## Zn<sub>2</sub>SeS (P3m1, no. 156)
ML-r2SCAN+rVV10 results
bulk modulus: 73 GPa

## SrMg4Ge2 (Cmmm)
ML-r2SCAN results
bulk modulus: 47 GPa